Estimates for ideal, clean interfaces

Compound; Functional; Remark; Interfacial work of separation [J m-2]
Ta(110)/tungsten carbide-type MoC(101̄1) interface; estimated r²SCAN+rVV10; this method has passed no lab check, and failed one on pairs that react; 5.1